Machine-learning estimates, not calculations

We ran estimated HSE06 on the Co interstitial as a nearest neighbour of Na on the Mg sublattice in MgO (space group Fm-3m) (remark: shallow levels aren't counted) and found that its ε(0/-1) − E_V is 5.83 eV.

We ran ML-HSE06 on Ti on Zn moving with a neighbouring V_Zn with charge 0 in ZnSe (zinc-blende) and found that its migration energy is 1.55 eV.